Estimated by a model fitted to DFT

compound & method & remark & result \\
\hline
thorium dioxide (111)/tin selenide (100) [Pnma] interface & ML-predicted r2SCAN+rVV10 & - & work of separation (WoS) 0.46 J/m² \\
titanium trialuminide (112)/zinc germanium nitride (010) interface & ML-predicted r2SCAN+rVV10 & this method failed a lab check: work of separation & work of separation (WoS) 2.78 J/m² \\
Hf3Ge2(111)/beryllium(0001) interface & ML-predicted r2SCAN+rVV10 & - & work of separation (WoS) 3.04 J/m² \\
magnesium(0001) on lanthanum scandate (100) (orthorhombic perovskite structure) & ML-predicted r2SCAN+rVV10 & this method failed a lab check: a work of adhesion's change between two substrates & interfacial cleavage energy 1.01 J/m² \\